Estimates for ideal, clean interfaces

At the ML-predicted r2SCAN+rVV10 level, PtCoO2(01-12)/PtIn2(110) shows a work of separation of 1.89 J/m².
According to ML-predicted r2SCAN+rVV10, P-6m2 TaN(10-11) on Pm-3m NiAl(110) has a work of separation of 3.71 J/m².
According to ML-predicted r2SCAN+rVV10, hexagonal C(0001)/Ti2AlN(0001) has a work of separation of 2.11 J/m².
According to ML-predicted r2SCAN+rVV10, Pd2Si(10-10)/Mo(110) has a work of separation of 4.27 J/m².